Surrogate-model predictions for materials that may not exist (not calculations):

formula	space group	functional	gap slope with pressure [meV/GPa]
La$_{3}$ZnGeSe$_{7}$	P6$_{3}$	ML-r2SCAN+rVV10	-26